Surrogate-model predictions

We ran ML-predicted r²SCAN+rVV10 on hexagonal Cr2AlC(0001)/cubic ZnTe(111)A (remark: this method failed a lab check: work of separation) and found that its ideal work of separation is 2.1 J/m².